Properties predicted by machine learning (not first-principles results)

At the ML-r2SCAN+rVV10 with HSE06 band edges level, a NbRh3(110)/ZnCr2O4(100) stack (remark: this method failed a lab check) shows an electron barrier of 2.19 eV.

According to ML-r2SCAN, a (011)-oriented surface of chromium nickel arsenide CrNiAs4 in P2/m has an adsorption energy of H2O by r2SCAN of -0.39 eV.

According to ML-HSE06, Ho4TeSe3 in P63/mmc (remark: 4f levels left out) has a predicted band gap of 0.00 eV.

According to ML-r2SCAN+rVV10, Ta(110) deposited on zinc-blende BN(100), lattice match 2 (remark: this method failed a lab check) has a work of separation of 4.65 J/m².

According to ML-r2SCAN+rVV10 with HSE06 band edges, Rh incorporated on the S sublattice in hafnium tin sulfide HfSnS3 in Pnma (remark: further charges may be stable) has a transition level above valence band (+1/0) of 0.50 eV.

At the ML-HSE06 with spin-orbit coupling level, GdBiTe12Ir2Pt3 in R3m shows a predicted band gap of 0.04 eV.

At the ML-HSE06 level, a native O interstitial in radium silver gold oxide Ra4AgAuO6 in Cmcm (remark: further charges may be stable) shows a transition level above valence band (0/-1) of 1.23 eV.

At the ML-r2SCAN with HSE06's shift level, glassy (TeO2)0.561(Bi2O3)0.159(TiO2)0.22(Al2O3)0.061 (remark: a learned potential made the glass; this method failed a lab check) shows a predicted Tauc gap of 3.64 eV.